Estimates, from a fitted model

For each compound: ML-estimated band gap [eV]; ML-estimated polycrystalline Young's modulus [gigapascals]; ML-estimated low-frequency dielectric constant
K2Rb3Ba3Sb5Se13 is 1.75 28 14
Zn0.67Mg0.33Ga2S4 is 3.47 71 9
Pr0.79Nd0.21VO4 is 3.28 110 13
FePd0.01Se0.99 is 0.86 48 16
Br3CsMg (P63/mmc, No. 194) is 6.46 17 7.3
Co2GeSe4 is 0.80 90 18
P21/c K0.05Na0.95InBP2HO9 is 5.25 90 7.0
Ba0.6La0.001GeO3.399 is 4.56 90 8
Ca1.98Sr0.02CuO3 is 1.72 180 14
K2Nb4O11 (R-3c, No. 167) is 3.54 130 37
LaC3O9 is 6.80 55 6.2
La2V2I0.99Br0.01O9 is 3.51 90 14
In2Ag8SnO9 is 1.74 65 12
H4Pb3C4Cl4Se4 (Pbcn, No. 60) is 2.77 23 12
Sr2Ti4O9F2 is 3.11 160 44
CoTaO3 is 2.68 210 22
Li2Ge0.94Si0.06TeO6 is 4.71 140 11
In1.4Ga0.6O3 is 3.28 190 11
AgBTe2 is 2.11 57 10
Cs2AgBi0.15Sb0.85Br6 is 2.14 23 13
In0.74Ga1.26HgSe4 is 1.79 49 13
EuHgSi0.99Ge0.01Se4 is 2.17 44 13
CuGa6S10 is 2.55 71 9
Tl2Mn3O4 is 2.16 77 22
Ga0.9Al0.1Br3O9 is 4.88 43 7.5
ScAu3O6 is 1.99 150 11
CeS0.95Se0.05F is 2.05 120 15
Ba0.6164Co0.0536La0.22TiO3 is 2.88 180 77
BiSeI0.95F0.05 is 1.19 29 42
Ba2Bi2MgO6 (R-3m, No. 166) is 2.96 100 26
In0.85C0.15N is 1.56 130 14
GeAlAgS4 is 3.08 53 8